These calculated values have been blurred a little, so none is exact

## ZrSiO4 (I41/amd), P on Si's site next to a vacancy of Si
approximate DFT-HSE06 results
remark: P_Si–v_Si(+1) can rearrange into a lower defect; the host may rearrange around P_Si–v_Si(+1); P_Si–v_Si can rearrange into a lower defect
(+/0) defect level above the top of the valence band: 1.47 eV

## 2H-molybdenum disulfide (P6_3/mmc), (C_S–W_Mo) defect complex
approximate DFT-HSE06 results
(0/-) defect level above the top of the valence band: 0.85 eV